Estimated by a model fitted to DFT

| Crystal | Method | Remark | Work of separation [J/m²] |
|---|---|---|---|
| Pnma NdBO3(101) on Pbca HfO2(001) | surrogate r²SCAN+rVV10 | - | 1.73 |
| Cmcm Nb2B3(111) with a C2/c Cu6Sn5(110) overlayer | surrogate r²SCAN+rVV10 | - | 2.75 |
| Zr(0001) bonded to Si2N2O(110) | surrogate r²SCAN+rVV10 | this method failed its lab check | 2.86 |
| Fm-3m VH2(110) on P6/mmm ZrB2(10-11) | surrogate r²SCAN+rVV10 | - | 3.26 |
| P4/mmm FePt(001) on Pm-3m LuMg(100) | surrogate r²SCAN+rVV10 | - | 3.91 |
| Im-3m Na(110) with a P63/mmc Mo2GaC(0001) overlayer | surrogate r²SCAN+rVV10 | - | 1.53 |
| Fm-3m Co2MnSi(111) with a P213 RhSi(111) overlayer | surrogate r²SCAN+rVV10 | - | 4.77 |
| Al(111) on MoN(0001) (δ-MoN structure) | surrogate r²SCAN+rVV10 | this method has passed no lab check, and failed one on pairs that react | 3.09 |